Approximate values from a learned model for materials that may not exist (not calculations).

Al₀.₃₇₅In₀.₆₂₅P/Al₀.₉₃₇₅In₀.₀₆₂₅As interface grown on GaAs(110); ML-HSE06+SOC (remark: this method failed a lab check); barrier height for electrons going from In₀.₆₂₅Al₀.₃₇₅P to In₀.₀₆₂₅Al₀.₉₃₇₅As: -0.06 eV
Ga₀.₈₇₅In₀.₁₂₅Sb/Mg₀.₄₃₇₅Cd₀.₅₆₂₅Se interface grown on InP(001); ML-HSE06+SOC (remark: this method failed a lab check); barrier height for electrons going from In₀.₁₂₅Ga₀.₈₇₅Sb to Cd₀.₅₆₂₅Mg₀.₄₃₇₅Se: -0.39 eV
Ga₀.₄₃₇₅In₀.₅₆₂₅As/Al₀.₁₈₇₅Ga₀.₈₁₂₅As₀.₇₅Sb₀.₂₅ interface grown on In₀.₃₇₅Ga₀.₆₂₅As(001); ML-HSE06+SOC (remark: this method failed a lab check); barrier height for electrons going from In₀.₅₆₂₅Ga₀.₄₃₇₅As to Al₀.₁₈₇₅Ga₀.₈₁₂₅As₀.₇₅Sb₀.₂₅: 0.51 eV
GaAs/InAs0.1875P0.8125 on In0.4375Al0.5625As0.5P0.5(001); ML-HSE06+SOC (remark: this method failed a lab check); barrier height for electrons going from GaAs to InAs₀.₁₈₇₅P₀.₈₁₂₅: -0.12 eV
In₀.₁₂₅Al₀.₈₇₅As₀.₁₂₅Sb₀.₈₇₅/Cd₀.₆₈₇₅Zn₀.₃₁₂₅S interface grown on Zn₀.₈₇₅Cd₀.₁₂₅Se(001); ML-HSE06+SOC (remark: this method failed a lab check); barrier height for electrons going from In₀.₁₂₅Al₀.₈₇₅As₀.₁₂₅Sb₀.₈₇₅ to Zn₀.₃₁₂₅Cd₀.₆₈₇₅S: -0.51 eV
In₀.₀₆₂₅Ga₀.₉₃₇₅As₀.₆₈₇₅P₀.₃₁₂₅/Ga₀.₅₆₂₅Al₀.₄₃₇₅As interface grown on In₀.₅₆₂₅Ga₀.₄₃₇₅P(001); ML-HSE06+SOC (remark: this method failed a lab check); barrier height for electrons going from In₀.₀₆₂₅Ga₀.₉₃₇₅As₀.₆₈₇₅P₀.₃₁₂₅ to Al₀.₄₃₇₅Ga₀.₅₆₂₅As: 0.30 eV
InP/Al₀.₅Ga₀.₅As₀.₅₆₂₅Sb₀.₄₃₇₅ interface grown on In₀.₇₅Al₀.₂₅As(001); ML-HSE06+SOC (remark: this method failed a lab check); barrier height for electrons going from InP to Al₀.₅Ga₀.₅As₀.₅₆₂₅Sb₀.₄₃₇₅: 0.55 eV
GaAs0.3125Sb0.6875/In0.6875Al0.3125P on GaAs(110); ML-HSE06+SOC (remark: this method failed a lab check); barrier height for electrons going from GaAs₀.₃₁₂₅Sb₀.₆₈₇₅ to In₀.₆₈₇₅Al₀.₃₁₂₅P: 0.20 eV
Al₀.₃₁₂₅Ga₀.₆₈₇₅As₀.₀₆₂₅Sb₀.₉₃₇₅/Al₀.₈₁₂₅In₀.₁₈₇₅Sb interface grown on AlP(001); ML-HSE06+SOC (remark: this method failed a lab check); barrier height for electrons going from Al₀.₃₁₂₅Ga₀.₆₈₇₅As₀.₀₆₂₅Sb₀.₉₃₇₅ to In₀.₁₈₇₅Al₀.₈₁₂₅Sb: -0.23 eV
Ge/ZnSe₀.₇₅S₀.₂₅ interface grown on Si₀.₂₅Ge₀.₇₅(001); ML-HSE06+SOC (remark: this method failed a lab check); barrier height for electrons going from Ge to ZnS₀.₂₅Se₀.₇₅: 0.04 eV
Cd₀.₆₈₇₅Zn₀.₃₁₂₅Se/CdS interface grown on GaAs(001); ML-HSE06+SOC (remark: this method failed a lab check); barrier height for electrons going from Zn₀.₃₁₂₅Cd₀.₆₈₇₅Se to CdS: -0.14 eV
AlP/Ge₀.₉₆₈₇₅Si₀.₀₃₁₂₅ interface grown on GaAs(001); ML-HSE06+SOC (remark: this method failed a lab check); barrier height for electrons going from AlP to Si₀.₀₃₁₂₅Ge₀.₉₆₈₇₅: 0.44 eV
Al₀.₃₇₅In₀.₆₂₅P/In₀.₃₇₅Al₀.₂₅Ga₀.₃₇₅As₀.₁₂₅P₀.₈₇₅ interface grown on Ge(001); ML-HSE06+SOC (remark: this method failed a lab check); barrier height for electrons going from In₀.₆₂₅Al₀.₃₇₅P to In₀.₃₇₅Al₀.₂₅Ga₀.₃₇₅As₀.₁₂₅P₀.₈₇₅: -0.01 eV
Al₀.₇₅In₀.₂₅As/In₀.₀₆₂₅Al₀.₅Ga₀.₄₃₇₅As interface grown on AlAs(110); ML-HSE06+SOC (remark: this method failed a lab check); barrier height for electrons going from In₀.₂₅Al₀.₇₅As to In₀.₀₆₂₅Al₀.₅Ga₀.₄₃₇₅As: 0.22 eV
In0.75Al0.25As/AlP0.375Sb0.625 on GaAs(001); ML-HSE06+SOC (remark: this method failed a lab check); barrier height for electrons going from In₀.₇₅Al₀.₂₅As to AlP₀.₃₇₅Sb₀.₆₂₅: 0.23 eV
In0.9375Ga0.0625As/In0.125Ga0.875As0.1875Sb0.8125 on GaSb(001); ML-HSE06+SOC (remark: this method failed a lab check); barrier height for electrons going from In₀.₉₃₇₅Ga₀.₀₆₂₅As to In₀.₁₂₅Ga₀.₈₇₅As₀.₁₈₇₅Sb₀.₈₁₂₅: 0.61 eV